Estimates for ideal, clean interfaces

trigonal BaMg2Sb2(0001) covered by SnSe(100) (Pnma) by ML-r²SCAN+rVV10 -> work of separation 0.6 J m⁻²